- CaAu5/ZnSe(110) Schottky contact: ML-r2SCAN interfacial energy -0.05 J m-2